Estimates, from a fitted model

Columns: ML-estimated elastic constant C11 [GPa]; ML-estimated melting point [K]
FeCoRh: 226, 1600
Cd2I7Rb3: 21.8, 640
Be0.9P0.1: 285, 1800
ZnPb: 60, 530
AgO2: 140, 880
Al0.8Fe0.948Co5.372W0.88: 283, 1500
YTe12: 54, 790
Ni2Ge: 233, 1300
GdLiF4: 108, 1200
Ni54Al23Si23: 253, 1400
F2: 6.3, 78
Fe0.2Co0.8: 229, 1700
hexagonal SiSe (No. 187): 108, 1100
hexagonal Fe2(SO3)3 (No. 176): 76, 830
Ta0.7W0.3: 329, 3000
Hf5O3: 345, 2700